None of the values below was calculated or measured; each is a machine-learned estimate of what the named method would yield. Some random noise has been added.

For one P atom in place of a host Se atom as a nearest neighbour of an added Ti atom on top of the layer in monolayer MoSe2 (remark: all defects neutral), we find the ML-estimated HSE06 defect-pair binding energy to be 2.05 eV.
In the ML-estimated HSE06 description of the 1NN complex of a single S atom replacing O with a vacancy on the Ti sublattice in TiO2 (P42/mnm), the binding energy (cost of moving the two defects far apart, all species neutral) is 5.1 eV.
Applied to a defect pair in cubic BN with a single N vacancy next to the Nb_i defect, ML-estimated HSE06 gives the neutral complex binding energy as 7.5 eV.
Going by ML-estimated HSE06, the association energy (energy released on pairing, with all species neutral) for the nearest-neighbour configuration of an interstitial H atom and the Sb-on-S substitution in bulk 2H-WS2 should be 1.5 eV.
We consider the nearest-neighbour pair of Sn substituting for B and one Sb atom in place of a host N atom in bulk hexagonal BN, for which the ML-estimated HSE06 pair dissociation energy (energy needed to split the neutral pair into isolated neutral defects) is 2.2 eV.
Applied to a pair of adjacent defects in GaSb comprising a single Mn atom replacing Ga and Ge at a site normally held by Ga, ML-estimated HSE06 gives the pair stabilization energy (energy saved by combining two neutral defects into a neutral complex) as 0.5 eV.
With the ML-estimated HSE06 functional, the binding energy (separated minus paired, all defects neutral) for Ru occupying one Ge site immediately neighbouring an interstitial Pd atom in GeO2 (P42/mnm) works out to 3.0 eV.
With the ML-estimated HSE06 functional, the neutral complex binding energy for one S atom in an interstitial position with substitutional Cl on the O site as its nearest neighbour in In2O3 works out to 1.1 eV.
Going by ML-estimated HSE06, the association energy (energy released on pairing, with all species neutral) for the As-on-Ga substitution and the Na interstitial in adjacent positions in the crystalline InGaZnO4, with Ga and Zn ordered in rows lattice should be 0.78 eV.
For ZnO containing Sb occupying one Zn site and the S interstitial as nearest neighbours, the ML-estimated HSE06 neutral-state binding energy is 1.9 eV.
With ML-estimated HSE06, the defect binding energy (pair and separate parts all uncharged, positive means bound) for bulk 2H-WS2 with Bi at a site normally held by S sitting right next to substitutional Sb on the S site is -0.1 eV.
The ML-estimated HSE06 complex binding energy (sum of the two neutral formation energies minus that of the neutral pair) for Ca at a site normally held by Zn adjacent to substitutional Sn on the Zn site in crystalline InGaZnO4, with Ga and Zn ordered in rows is 0.53 eV.
